* Tm on ZnTe(001): ML-r2SCAN interface energy -1.8 J/m2
* GdLuVPO8 (space group R3): ML-r2SCAN+rVV10 incompressibility 145 GPa
* TlMnCdBr6 (thallium manganese cadmium bromide) (space group P-1): ML-r2SCAN+U+rVV10 effective mass (holes) 1.6 mₑ
* Tl2HgGeS4 (space group I-42m), neutral S vacancy, S-rich: ML-r2SCAN+rVV10 defect formation energy 1.4 eV
* amorphous Ge53Si17Sb12S18: ML-r2SCAN+D3 (remark: a learned potential made the glass) predicted electronic band gap ignoring tail states 1.3 eV
* amorphous Si57Mg43 oxynitride with 18% N: ML-HSE06 (remark: a learned potential made the glass) predicted band gap including tail states 4.5 eV
* cubic TiN(100) on orthorhombic CaZrO3(010): ML-r2SCAN+rVV10 with HSE06 band edges (remark: this method failed a lab check) ΦBn 1.2 eV
* SrB6O10 (space group P21/c): ML-r2SCAN static εr 5.6
* Ti-In-Bi compound Ti6InBi (space group P-6m2), (20-21) surface: ML-r2SCAN r2SCAN-calculated nitrogen adsorption energy ΔE_N -3.5 eV
* CaAg2WS4 (calcium silver tungsten sulfide) (space group P1): ML-r2SCAN static εr 13
* Pd2Si/ZnO(10-10) contact: ML-r2SCAN interface energy 0.7 J/m2
* V5Ge3 (space group P63/mcm): ML-r2SCAN resistivity ρ at 300 K 129 μΩ·cm